Surrogate-model predictions

4H-SiC, Mg_Si-Cu_i complex / surrogate HSE06 / binding energy (attraction positive) for Mg_Si(-2) + Cu_i(+1) → Mg_Si–Cu_i(-1) 1.7 eV
β-Ga2O3 [C2/m], Hf_Ga-Re_Ga pair / surrogate HSE06 (remark: shallow levels aren't counted) / +2/+1 ionization level above the VBM 3.17 eV
monoclinic ZrO2 [P21/c], interstitial Zr atom adjacent to an interstitial Fe atom / ML-HSE06 (remark: shallow levels aren't counted) / +1/0 ionization level above the VBM 4.38 eV
monoclinic HfO2, single Mg atom replacing Hf in the first coordination shell of one Li atom in place of a host Hf atom / surrogate HSE06 (remark: shallow levels aren't counted) / (-1/-3) level measured from the valence band maximum 1.72 eV